Predictions of a model fitted to DFT for possibly hypothetical materials.

formula & symmetry & system & functional & result \\
\hline
Li2ZrTc3Cl3F15 & P-1 & (-111) surface, from the bulk band edges & ML-r2SCAN+rVV10 & ionization potential 7.62 eV \\
Li₅Si₄HgC₈ & C2/c & - & ML-r²SCAN & mean electron mass 0.49 electron masses \\